Estimated by a model fitted to DFT

[surrogate HSE06] monoclinic HfO2 in P21/c, F substituting for O paired with Nb replacing a Hf atom (remark: shallow levels aren't counted): ε(0/-2) above the valence band maximum = 5.67 eV
[ML-HSE06] θ-Al2O3 in C2/m, substitutional strontium on the aluminum sublattice paired with tellurium in place of one oxygen atom (remark: shallow levels aren't counted): +4/+3 level relative to the VBM = 0.39 eV